Values estimated by a neural network for materials that may not exist:

formula	theory	remark	mass density ρ<sub>m</sub> [g/cm³]
amorphous Sb37In17S46	ML-r2SCAN+rVV10	a learned potential made the glass	4.89